Properties predicted by machine learning for known or invented materials (not simulated directly).

When a-B0.55Si0.3W0.15O1.74N0.09 is calculated with ML-r²SCAN with HSE06's shift (remark: a learned potential made the glass; this method failed a lab check), the predicted Tauc-plot optical bandgap is 4.6 eV.
When amorphous Te58Ti27Al15 oxide is calculated with ML-r²SCAN with HSE06's shift (remark: a learned potential made the glass; this method failed a lab check), the predicted Tauc-plot optical bandgap is 3.7 eV.